Sc2W3O9 [P63/m] was studied in ML-r2SCAN meta-GGA, where its bulk modulus equals 155 GPa.

Within ML-r2SCAN+U, BaCu(PO4)F [P212121] is found to have a bulk modulus of 83 GPa.

Within ML-r2SCAN meta-GGA, F13Fr2GeHfLa [P1] is found to have a bulk modulus of 26.4 GPa.

Within ML-r2SCAN+U, NiO6TeTi [P312] is found to have a bulk modulus of 150 GPa.